{"compound": "amorphous Ge–Te–Se (9 at.% Ge, 45 at.% Te and 46 at.% Se)", "method": "ML-r2SCAN+rVV10", "remark": "a learned potential made the glass", "elastic modulus (E) [GPa]": 16.5}
{"compound": "Fr2HgMg2Te4", "space_group": "Ibam", "system": "(123) surface", "method": "ML-r2SCAN+rVV10", "specific surface energy [J/m^2]": 0.31}
{"compound": "orthorhombic CdBeS2", "space_group": "Pna21", "system": "copper dopant on a cadmium site", "method": "ML-HSE06", "remark": "further charges may be stable", "ε(0/-) − E_v [eV]": 1.12}
{"compound": "monoclinic K2UOSe3", "space_group": "C2/c", "system": "T = 300 K", "method": "ML-r²SCAN", "κ_lat without phonon-isotope scattering [W/m·K]": 0.89}
{"compound": "tetragonal Tl2CdGeS4(110)", "space_group": "I-42m", "method": "ML-r²SCAN", "specific surface energy [J/m^2]": 0.18}
{"compound": "MgGeP2 (101)/hexagonal CdSe (10-10)", "method": "ML-r2SCAN+rVV10 with HSE06 band edges", "VBM of MgGeP2 relative to CdSe [eV]": 0.44}
{"compound": "amorphous Ge–As–Sb (9 at.% Ge, 4 at.% As and 87 at.% Sb)", "method": "ML-HSE06", "remark": "a learned potential made the glass", "predicted electronic gap not counting tail states [eV]": 1.27}
{"compound": "monolayer ZrSe2 on a Nb2CS2 electrode", "method": "ML-r2SCAN+rVV10", "work of separation without relaxation [J/m^2]": 0.27}
{"compound": "orthorhombic BaCa2TiO5(100)", "space_group": "Immm", "method": "ML-r²SCAN", "specific surface energy [J/m^2]": 1.05}
{"compound": "hexagonal Na3Mn3Rh2O10", "space_group": "P63/mmc", "method": "ML-r2SCAN+U", "predicted electronic band gap [eV]": 0.52}
{"compound": "In0.3125Ga0.6875As0.75Sb0.25/Al0.6875Ga0.3125Sb on InP(001)", "method": "ML-HSE06 + SOC", "remark": "this method failed a lab check", "CBM of Al0.6875Ga0.3125Sb relative to In0.3125Ga0.6875As0.75Sb0.25 [eV]": 0.73}
{"compound": "trigonal Mg3Al5Mo5W2", "space_group": "P-3", "method": "ML-r²SCAN", "shear modulus [GPa]": 68}
{"compound": "orthorhombic Sc6ZnTe2", "space_group": "Pnma", "method": "ML-HSE06", "predicted electronic band gap [eV]": 0.00}
{"compound": "cubic Ca2NF", "space_group": "Fd-3m", "method": "ML-r²SCAN", "remark": "without LO-TO splitting", "maximum zone-center phonon frequency (no LO-TO splitting) [cm^-1]": 506}
{"compound": "NiRhTi", "space_group": "P4/nmm", "system": "(210) surface", "method": "ML-RPBE", "RPBE adsorption energy of N [eV]": -1.07}
{"compound": "GaN channel with an a-Ti0.7Er0.3O1.85 dielectric", "method": "ML-r2SCAN with hybrid band edges", "remark": "a learned potential made the glass; this method failed a lab check; 4f levels left out", "conduction-band offset ΔE_c (Ti0.7Er0.3O1.85 relative to GaN) [eV]": 0.81}